Estimates for ideal, clean interfaces

formula; theory; remark; work of separation [J/m²]
Zn(0001) (P63/mmc) grown on Ca2SiO4(100) (Pnma); estimated r²SCAN+rVV10; this method failed a lab check: work of separation; 0.8